Machine-learning estimates, not calculations

Ce(001) deposited on MoB(110) by surrogate r²SCAN+rVV10 (remark: this method has passed no lab check, and failed one on pairs that react) → work of separation W_sep 3.29 J/m2
R-3m Y2C(0001) on P6222 NbSi2(0001) by surrogate r²SCAN+rVV10 → work of separation W_sep 2.89 J/m2
Pnnm FeAs2(101) on Fm-3m CsF(100) by surrogate r²SCAN+rVV10 → work of separation W_sep 0.34 J/m2
Cr(100) [Im-3m]/Bi4Se3(0001) [R-3m] stack by surrogate r²SCAN+rVV10 → work of separation W_sep 2.32 J/m2
P63/mcm Nb5N6(0001) on Fm-3m Ag(111) by surrogate r²SCAN+rVV10 → work of separation W_sep 2.08 J/m2
TaC(100) [Fm-3m]/NaMgAs(001) [P4/nmm] stack by surrogate r²SCAN+rVV10 (remark: this method failed a lab check: work of separation) → work of separation W_sep 0.56 J/m2
Sn(101) [I41/amd]/V5Si3(110) [I4/mcm] stack by surrogate r²SCAN+rVV10 → work of separation W_sep 2.82 J/m2
P4/mmm SrNb4O6(001) on Fd-3m MgRh2O4(100) by surrogate r²SCAN+rVV10 (remark: this method failed a lab check: work of separation) → work of separation W_sep 3.3 J/m2
Na(110) [Im-3m]/Pb2ZrTiO6(110) [I4mm] [perovskite (100)] stack by surrogate r²SCAN+rVV10 (remark: this method failed a lab check: work of separation) → work of separation W_sep 1.01 J/m2
Pt(110) [Fm-3m]/ZrGe(001) [Pnma] stack by surrogate r²SCAN+rVV10 → work of separation W_sep 4.21 J/m2
Co(100) [Fm-3m]/MnF2(101) [P42/mnm] stack by surrogate r²SCAN+rVV10 (remark: this method failed a lab check: work of separation) → work of separation W_sep 0.94 J/m2
Cu(111) on TiAl-ended Ti3AlN(111) (antiperovskite structure) by surrogate r²SCAN+rVV10 (remark: this method has passed no lab check, and failed one on pairs that react) → work of separation W_sep 3.69 J/m2
K3Bi(0001) [P63/mmc]/ZnTiO3(0001) [R-3] stack by surrogate r²SCAN+rVV10 → work of separation W_sep 0.93 J/m2
SmRh(110) [Pm-3m]/SrHfO3(010) [Pnma] stack by surrogate r²SCAN+rVV10 (remark: this method failed a lab check: work of separation) → work of separation W_sep 2.09 J/m2
CaCd2P2(0001) [P-3m1]/PbS(111) [Fm-3m] stack by surrogate r²SCAN+rVV10 → work of separation W_sep 0.63 J/m2
NbIr(100) [P4/mmm]/ZrRu(110) [Pm-3m] stack by surrogate r²SCAN+rVV10 → work of separation W_sep 4.77 J/m2
Cu3NbSe4(100) [P-43m]/AlInP2(001) [P-4m2] [zincblende (100)] stack by surrogate r²SCAN+rVV10 → work of separation W_sep 1.13 J/m2
PbClF(001) [P4/nmm]/FeAs2(101) [Pnnm] stack by surrogate r²SCAN+rVV10 → work of separation W_sep 0.7 J/m2
SrHg(110) [Pm-3m]/La2O3(01-11) [P-3m1] stack by surrogate r²SCAN+rVV10 (remark: this method failed a lab check: work of separation) → work of separation W_sep 0.72 J/m2
Pt(100) [Fm-3m]/Pt3Ge(101) [I4/mcm] stack by surrogate r²SCAN+rVV10 → work of separation W_sep 3.74 J/m2
Pnma YAlO3(001) on P21/m ZrSe3(001) by surrogate r²SCAN+rVV10 → work of separation W_sep 0.44 J/m2
TiN(100) [Fm-3m]/ThSe2(100) [Pnma] stack by surrogate r²SCAN+rVV10 (remark: this method failed a lab check: work of separation) → work of separation W_sep 0.75 J/m2
HoTl(110) [Pm-3m]/Gd2O3(110) [Ia-3] stack by surrogate r²SCAN+rVV10 (remark: this method failed a lab check: work of separation) → work of separation W_sep 1.92 J/m2
Mo(100) [Im-3m]/MoTe2(001) [P21/m] stack by surrogate r²SCAN+rVV10 → work of separation W_sep 2.13 J/m2